Y5Zn7PtAu5 (P21/m) was studied in ML-DFT (r2SCAN), where its bulk resistivity at room temperature equals 48 uOhm cm.

Within ML-DFT (r2SCAN), Rh4IrFe2Ti9 (Fmm2) is found to have a bulk resistivity at room temperature of 38 uOhm cm.

Within ML-PBEsol with spin–orbit coupling, Al13Ir4 (C2/m) is found to have a bulk resistivity at room temperature of 42 uOhm cm.

Within ML-DFT (r2SCAN), Cu2MgY2 (P4/mbm) is found to have a bulk resistivity at room temperature of 56 uOhm cm.

Sc2Ga3 (Fdd2) was studied in ML-DFT (r2SCAN), where its bulk resistivity at room temperature equals 54 uOhm cm.

Within ML-DFT (r2SCAN), SrYAu (P4/nmm) is found to have a bulk resistivity at room temperature of 59 uOhm cm.

Within ML-DFT (r2SCAN), Nb2Ca3Si2 (Immm) is found to have a bulk resistivity at room temperature of 57 uOhm cm.

CrNbP (P-62m) was studied in ML-DFT (r2SCAN), where its bulk resistivity at room temperature equals 101 uOhm cm.

ordered Nb0.25Ta0.75C (Pm-3m) was studied in ML-DFT (r2SCAN), where its bulk resistivity at room temperature equals 19 uOhm cm.

Within ML-DFT (r2SCAN), VW3C2 (Pc) is found to have a bulk resistivity at room temperature of 39 uOhm cm.

Within ML-DFT (r2SCAN), PtNi3Sb8 (P2/m) is found to have a bulk resistivity at room temperature of 18 uOhm cm.

IrGe (C2/m) was studied in ML-DFT (r2SCAN), where its bulk resistivity at room temperature equals 28 uOhm cm.